At the ML-r2SCAN level, orthorhombic Cu5Zn6 (Immm) shows an elastic modulus c13 of 88 GPa.